Machine-learning estimates, not calculations

diamond, nearest-neighbour configuration of a single B atom replacing C and one Zn atom in place of a host C atom
functional: ML-HSE06
remark: shallow levels aren't counted
ε(+1/0) − E_V: 0.58 eV

ZnS, +3 state of Bi_i, zinc-blende
functional: ML-estimated HSE06
kinetic barrier to long-range diffusion: 1.29 eV

diamond cubic Si, Mn_i-Si_i pair
functional: ML-HSE06
binding energy associated with Mn_i(0) + Si_i(0) → Mn_i–Si_i(0): 2.36 eV

rock-salt MgO, As_Mg-Se_O pair
functional: ML-estimated HSE06
remark: shallow levels aren't counted
E(+3/+2) − E_VBM: 2.2 eV

hexagonal La2O3, +2 state of Si on interstitial sites
functional: surrogate r2SCAN
diffusion barrier: 1.7 eV

3C-SiC, Na interstitial and Co at an interstitial site on neighbouring sites
functional: ML-estimated HSE06
fixed-charge binding energy for Co_i(+1) + Na_i(+1) → Co_i–Na_i(+2): -0.28 eV

β-Ga2O3, Be on the Ga sublattice and the Cu_i defect side by side
functional: ML-predicted HSE06
remark: shallow levels aren't counted
+1/0 thermodynamic level below the CBM: 1.64 eV

monoclinic HfO2 (space group P21/c), extra, interstitial Mn atom beside Mo replacing a Hf atom
functional: surrogate HSE06
complex binding energy, Mo_Hf(0) + Mn_i(-1) → Mo_Hf–Mn_i(-1): 0.74 eV

InGaZnO4 (space group P2/m), Ag_In substitutional defect in the first coordination shell of Sn occupying one In site, an ordered alloy
functional: ML-HSE06
remark: shallow levels aren't counted
+1/0 thermodynamic level (from VBM): 0.42 eV

argutite (GeO2), Ga occupying one Ge site in the first coordination shell of Na on the Ge sublattice
functional: ML-predicted HSE06
Fermi-level-dependent binding energy at the valence band's top: 0.91 eV

Hf0.5Zr0.5O2 in hafnia's polar orthorhombic form, with Hf and Zr in alternate (001) planes, vacancy of Hf next to interstitial O
functional: estimated HSE06
binding energy for all-neutral constituents: 2.2 eV

cubic BN, F_i interstitial beside a vacant B site
functional: estimated HSE06
energy released by the reaction v_B(0) + F_i(+1) → v_B–F_i(+1): 4.26 eV

Y3Al5O12, diffusing Mo interstitials with charge +2, garnet
functional: ML-estimated r2SCAN
kinetic barrier to long-range diffusion: 1.24 eV

orthorhombic YF3, Be_int [+2]
functional: ML-predicted r2SCAN
long-range migration barrier: 0.86 eV

wurtzite GaN, Na substituting for Ga in the first coordination shell of a single F interstitial
functional: ML-predicted HSE06
remark: shallow levels aren't counted
+1/0 thermodynamic level below the CBM: 2.79 eV

zinc-blende AlAs, Zn_i [+2]
functional: ML-predicted HSE06
migration enthalpy: 0.57 eV

wurtzite ZnO, Ba_Zn substitutional defect next to Cu on the Zn sublattice
functional: estimated HSE06
pair binding energy (Ba_Zn(0) + Cu_Zn(+1) → Ba_Zn–Cu_Zn(+1)): 0.23 eV

orthorhombic disilicon dinitride oxide (space group Cmc2$_1$), interstitial vanadium diffusion, orthorhombic, q = +3
functional: ML-predicted r2SCAN
migration barrier: 0.87 eV

hafnon, HfSiO4, first-neighbour pair formed by As substituting for O and Ag occupying one Si site
functional: ML-estimated HSE06
fixed-charge binding energy for Ag_Si(-3) + As_O(0) → Ag_Si–As_O(-3): 0.86 eV

CuAu-I ordered InGaAs2, nearest-neighbor pair of Sn in place of one In atom and a Nb atom occupying a Ga site, an ordered alloy
functional: surrogate HSE06
remark: shallow levels aren't counted
+3/+1 ionization level above the VBM: 0.06 eV

ZB GaAs, bromine on the arsenic site paired with a Be_i interstitial
functional: estimated HSE06
remark: shallow levels aren't counted
+4/+2 level relative to the VBM: 0.07 eV

monoclinic ZrO2, one Cr atom in an interstitial position in the first coordination shell of one Ba atom in place of a host Zr atom
functional: ML-HSE06
complex binding energy, Ba_Zr(0) + Cr_i(+3) → Ba_Zr–Cr_i(+3): 0.34 eV

cuprite (Cu2O), Re-on-Cu substitution with P on the Cu sublattice as its nearest neighbour
functional: ML-estimated HSE06
fixed-charge binding energy for P_Cu(+1) + Re_Cu(+1) → P_Cu–Re_Cu(+2): 0.34 eV

Cu (space group Fm-3m), S_Cu–V_Cu pair, fcc
functional: ML-predicted r2SCAN
kinetic barrier to long-range diffusion: 0.76 eV